Estimates, from a fitted model

# ML-estimated θ_D [K]; ML-estimated Young's modulus [GPa]; ML-estimated mean atomic volume [Å³]; ML-estimated formation enthalpy per atom [eV/atom]; ML-estimated bulk modulus [GPa]
Ru$_2$W$_3$Bi | 251 199 16.7 0.15 200
LaMn$_2$ | 215 62 20 -0.03 55
Fe6Mo6N [Fd-3m] | 444 289 12.7 -0.07 270
LiCu3Ru4O12 | 516 202 9.9 -1.1 224
CuSn$_2$ | 231 81 21 -0.05 72
CaAgN | 332 114 16.7 -0.49 86
MnGeRe | 330 216 14.1 -0.10 175
Se$_5$MgSi$_3$ | 234 47.2 24 -0.74 33.3